Formula; Functional; Remark; ΔE_form [eV atom⁻¹]
amorphous Se₄₈Ge₃₇Te₈As₇; ML-r2SCAN+D3; a learned potential made the glass; -0.1
amorphous Ge43S19As29Te9; ML-r2SCAN+D3; a learned potential made the glass; 0.0
amorphous Te₅₄Si₂₄As₁₁Sb₉Se₂; ML-r2SCAN+D3; a learned potential made the glass; 0.0
amorphous Te₄₃Ga₃₁Sb₂₆; ML-r2SCAN+D3; a learned potential made the glass; -0.2